Throughout this document, values are a machine-learned model's estimates of what the named functional would produce, not calculations or measurements. Some random noise has been added.

This section concerns 3C-SiC with Cl occupying one C site sitting right next to Pt at an interstitial site, whose complex binding energy (sum of the two neutral formation energies minus that of the neutral pair) in ML-HSE06 is 1.8 eV.
Question: For the Nb-on-Ga substitution directly beside the Ag interstitial in Ga2O3 (remark: all defects neutral), what is the pair binding energy in ML-HSE06? Answer: -0.48 eV.
Within ML-r2SCAN+rVV10, the work of adhesion (energy per area to part the interface into relaxed surfaces, leaving the impurity where the energy is lower) for the RuAl(110)-on-W-ended WC(0001) (tungsten carbide structure) interface carrying 4.1 N atoms per square nanometre (remark: this method has passed no lab check, and failed one on pairs that react) comes to about 3.8 J/m2.
For the attachment energy (one extra neutral interstitial joining a neutral cluster, positive if bound) for the Fe interstitial attached to a vacancy whose nearest neighbours include two B in germanium, the ML-HSE06 value is about 4.07 eV.
[ML-r2SCAN] The interfacial dopant segregation energy for the Nb/SiGe(001) interface with a single N atom replacing Si (remark: an idealized interface) is -2.8 eV.
What does ML-HSE06 give for the neutral-pair binding energy of a complex of Au substituting for Si and the Na-on-Ge substitution at nearest-neighbour separation in SiGe (F-43m)? 1.1 eV.
At the ML-r2SCAN level, the interface segregation energy (referenced to the dopant inside the semiconductor, negative if the best interface site attracts it) for the amorphous PrYO3/Ge(001) heterointerface hosting B occupying one Ge site (remark: an idealized interface; a learned potential made the glass) is -2.1 eV.
ML-r2SCAN predicts the interfacial segregation energy (energy at the preferred interface site, taking the semiconductor interior as zero) for a single N interstitial at the interface between ScPd2Ga and Ge(001) (remark: an idealized interface) to be -2.6 eV.
Note that the ML-HSE06 binding energy (cost of moving the two defects far apart, all species neutral) for the first-neighbour pair formed by one Pd atom in place of a host Ge atom and Sb occupying one O site in rutile GeO2 is 2.00 eV.
The segregation energy (best interface site versus semiconductor bulk, negative values favour pile-up) for substitutional Bi on the Si site at the Si(111) face beneath a layer of NbAl3 (remark: an idealized interface), according to ML-r2SCAN, is -1.7 eV.
Entry for Tl(0001) on MoSi2(001) (molybdenum disilicide structure) with Mg at 0.22 monolayer coverage between them (remark: not checked against measurements): ML-r2SCAN work of separation after relaxation = 1.08 J/m².
At the ML-HSE06 level, the binding energy (cost of moving the two defects far apart, all species neutral) for the nearest-neighbour configuration of interstitial Na and substitutional Zr on the Ge site in SiGe (F-43m) is 0.7 eV.
As for Nb(110) in contact with SrO-ended cubic perovskite-type SrTiO3(001) across an interface containing Mg at 0.80 monolayer coverage (remark: this method failed a lab check: a work of adhesion's change between two substrates), the relaxed separation work with ML-r2SCAN+rVV10 comes out at 1.11 J/m².
